Calculated results with some random noise added

Within approximate HSE06, a complex of the Al_Zn substitutional defect and H at an interstitial site at nearest-neighbour separation in zinc-blende ZnSe is found to have a binding energy (positive if they attract) (Al_Zn(+1) + H_i(-1) → Al_Zn–H_i(0)) of 0.9 eV.